Properties predicted by machine learning for possibly hypothetical materials

According to ML-r2SCAN, stannous oxide (SnO) [#63] has a static dielectric constant ε$_{0}$ of 18.1.
At the ML-r2SCAN+U and HSE06 level, Cu2Si3O7 [Fdd2] shows a static dielectric constant ε$_{0}$ of 5.29.
At the ML-r2SCAN level, AgBaGeNaS$_{4}$ [#82] shows a static dielectric constant ε$_{0}$ of 10.8.
According to ML-r2SCAN+U and HSE06, MgCrSiO5 [C2/c] has a static dielectric constant ε$_{0}$ of 24.6.
At the ML-r2SCAN and r2SCAN+rVV10 level, GeS$_{3}$Si$_{2}$Te$_{9}$Zr$_{3}$ [#2] shows a static dielectric constant ε$_{0}$ of 13.1.
According to ML-r2SCAN+U and HSE06, Tl4CoRhF10 [P-3] has a static dielectric constant ε$_{0}$ of 15.1.
At the ML-r2SCAN+U and HSE06 level, Ca3Nb6O11 [P-3m1] shows a static dielectric constant ε$_{0}$ of 12.5.
According to ML-r2SCAN, scheelite-type CaF$_{4}$Zn has a static dielectric constant ε$_{0}$ of 12.4.
According to ML-r2SCAN, Ga$_{2}$S$_{3}$TeZn [#1] has a static dielectric constant ε$_{0}$ of 9.5.
According to ML-r2SCAN and r2SCAN+rVV10, AuBaS$_{3}$Y [#63] has a static dielectric constant ε$_{0}$ of 17.0.
According to ML-r2SCAN, F₈MoRb₂ [Pnma, #62] has a static dielectric constant ε$_{0}$ of 6.15.
According to ML-r2SCAN, C9H10N4O4 [P-1] has a static dielectric constant ε$_{0}$ of 4.39.
According to ML-r2SCAN, C$_{2}$H$_{8}$Li$_{2}$N$_{8}$O$_{8}$ [#15] has a static dielectric constant ε$_{0}$ of 5.22.
According to ML-r2SCAN and r2SCAN+rVV10, Ag$_{2}$STe$_{3}$Y$_{2}$ [#8] has a static dielectric constant ε$_{0}$ of 17.9.
According to ML-r2SCAN+U and HSE06, F$_{3}$FeO [#76] has a static dielectric constant ε$_{0}$ of 6.33.
According to ML-r2SCAN+U and HSE06, FeGe$_{2}$O$_{6}$Zn [#15] has a static dielectric constant ε$_{0}$ of 8.9.
At the ML-r2SCAN level, Ca$_{2}$NiS$_{3}$ [#164] shows a static dielectric constant ε$_{0}$ of 14.9.
According to ML-r2SCAN and HSE06, Ca$_{3}$MoO$_{5}$ [#12] has a static dielectric constant ε$_{0}$ of 17.1.
At the ML-r2SCAN level, Ca3BeO4 [I-42m] shows a static dielectric constant ε$_{0}$ of 9.1.
According to ML-r2SCAN, CdFr$_{4}$Ge$_{4}$MnS$_{12}$ [#4] has a static dielectric constant ε$_{0}$ of 7.8.
At the ML-r2SCAN level, Cu2Be2GeO5 [P-1] shows a static dielectric constant ε$_{0}$ of 8.8.
At the ML-PBE0 level, AlCOSc [#1] shows a static dielectric constant ε$_{0}$ of 17.7.
According to ML-r2SCAN and r2SCAN+rVV10, F$_{6}$I$_{4}$O$_{15}$S$_{6}$Te$_{4}$ [#147] has a static dielectric constant ε$_{0}$ of 9.9.
According to ML-r2SCAN, AgCd$_{2}$GaSe$_{4}$ [#121] has a static dielectric constant ε$_{0}$ of 10.4.